Estimates from a network trained on simulations (not calculations).

MgF<sub>2</sub>(100) covered by Zn(0001) was studied in ML-r²SCAN+rVV10 with HSE06 band edges, where its Schottky barrier height for electrons equals 2.2 eV.